Surrogate-model predictions for real and hypothetical materials (not first-principles results).

Calculations on amorphous germanium-antimony-tellurium-selenium (10 at.% Ge, 34 at.% Sb, 32 at.% Te and 24 at.% Se) with ML-r2SCAN with HSE06's shift (remark: a learned potential made the glass; this method failed a lab check) yield an estimated Tauc gap energy ET of 0.80 eV.
Calculations on amorphous Si₂₆.₄Hf₁₁.₉O₃₂.₁N₂₉.₆ with ML-r2SCAN with HSE06's shift (remark: a learned potential made the glass; this method failed a lab check) yield an estimated Tauc gap energy ET of 4.12 eV.
With ML-r2SCAN with HSE06's shift, we obtain for amorphous Ta-Si-Zr-O (cation ratio Ta:Si:Zr = 61:33:6) (remark: a learned potential made the glass; this method failed a lab check) an estimated Tauc gap energy ET of 4.93 eV.
Calculations on amorphous In-Al-Sn-O (cation ratio In:Al:Sn = 51:29:20) with ML-r2SCAN with HSE06's shift (remark: a learned potential made the glass; this method failed a lab check) yield an estimated Tauc gap energy ET of 2.62 eV.
With ML-r2SCAN with HSE06's shift, we obtain for amorphous Ba55Hf33Al12 oxynitride with 16% N (remark: a learned potential made the glass; this method failed a lab check) an estimated Tauc gap energy ET of 3.69 eV.
Calculations on amorphous arsenic-tellurium-selenium (12 at.% As, 24 at.% Te and 64 at.% Se) with ML-r2SCAN with HSE06's shift (remark: a learned potential made the glass; this method failed a lab check) yield an estimated Tauc gap energy ET of 1.00 eV.
With ML-r2SCAN with HSE06's shift, we obtain for amorphous (Sn₀.₉Zr₀.₁)O₂ (remark: a learned potential made the glass; this method failed a lab check) an estimated Tauc gap energy ET of 2.51 eV.
With ML-r2SCAN with HSE06's shift, we obtain for amorphous iron-germanium-tellurium (73 at.% Fe, 14 at.% Ge and 13 at.% Te) (remark: a learned potential made the glass; this method failed a lab check) an estimated Tauc gap energy ET of 2.52 eV.
With ML-r2SCAN with HSE06's shift, we obtain for amorphous indium-tellurium (36 at.% In and 64 at.% Te) (remark: a learned potential made the glass; this method failed a lab check) an estimated Tauc gap energy ET of 0.90 eV.
Calculations on amorphous gallium-arsenic-sulfur (20 at.% Ga, 28 at.% As and 52 at.% S) with ML-r2SCAN with HSE06's shift (remark: a learned potential made the glass; this method failed a lab check) yield an estimated Tauc gap energy ET of 1.74 eV.
Calculations on amorphous Al33In33Sn20W14 oxide with ML-r2SCAN with HSE06's shift (remark: a learned potential made the glass; this method failed a lab check) yield an estimated Tauc gap energy ET of 3.69 eV.
Calculations on amorphous germanium-selenium-sulfur (11 at.% Ge, 86 at.% Se and 3 at.% S) with ML-r2SCAN with HSE06's shift (remark: a learned potential made the glass; this method failed a lab check) yield an estimated Tauc gap energy ET of 1.60 eV.
With ML-r2SCAN with HSE06's shift, we obtain for amorphous indium-silicon-arsenic-sulfur (21 at.% In, 11 at.% Si, 10 at.% As and 58 at.% S) (remark: a learned potential made the glass; this method failed a lab check) an estimated Tauc gap energy ET of 2.04 eV.
Calculations on amorphous La45Ti32Ge23 oxide with ML-r2SCAN with HSE06's shift (remark: a learned potential made the glass; this method failed a lab check) yield an estimated Tauc gap energy ET of 4.66 eV.
Calculations on amorphous indium-aluminum-selenium (43 at.% In, 4 at.% Al and 53 at.% Se) with ML-r2SCAN with HSE06's shift (remark: a learned potential made the glass; this method failed a lab check) yield an estimated Tauc gap energy ET of 1.15 eV.
With ML-r2SCAN with HSE06's shift, we obtain for amorphous zirconium-tellurium-sulfur (17 at.% Zr, 53 at.% Te and 30 at.% S) (remark: a learned potential made the glass; this method failed a lab check) an estimated Tauc gap energy ET of 0.84 eV.
With ML-r2SCAN with HSE06's shift, we obtain for amorphous Ge53W35Zr12 oxide (remark: a learned potential made the glass; this method failed a lab check) an estimated Tauc gap energy ET of 4.43 eV.
Calculations on amorphous Sb49As12Te39 with ML-r2SCAN with HSE06's shift (remark: a learned potential made the glass; this method failed a lab check) yield an estimated Tauc gap energy ET of 0.41 eV.
Calculations on amorphous Ga31Sb9As5Te55 with ML-r2SCAN with HSE06's shift (remark: a learned potential made the glass; this method failed a lab check) yield an estimated Tauc gap energy ET of 0.88 eV.
With ML-r2SCAN with HSE06's shift, we obtain for amorphous La55Ti27Ta18 oxide (remark: a learned potential made the glass; this method failed a lab check) an estimated Tauc gap energy ET of 4.69 eV.
Calculations on amorphous Hf-B-Sc-O (cation ratio Hf:B:Sc = 36:32:32) with ML-r2SCAN with HSE06's shift (remark: a learned potential made the glass; this method failed a lab check) yield an estimated Tauc gap energy ET of 5.69 eV.
With ML-r2SCAN with HSE06's shift, we obtain for amorphous Zr77Si23 oxynitride with 50% N (remark: a learned potential made the glass; this method failed a lab check) an estimated Tauc gap energy ET of 3.24 eV.
With ML-r2SCAN with HSE06's shift, we obtain for amorphous Al-Sr-Si-O (cation ratio Al:Sr:Si = 70:20:10) (remark: a learned potential made the glass; this method failed a lab check) an estimated Tauc gap energy ET of 5.60 eV.
Calculations on amorphous germanium-tellurium-sulfur (39 at.% Ge, 33 at.% Te and 28 at.% S) with ML-r2SCAN with HSE06's shift (remark: a learned potential made the glass; this method failed a lab check) yield an estimated Tauc gap energy ET of 0.71 eV.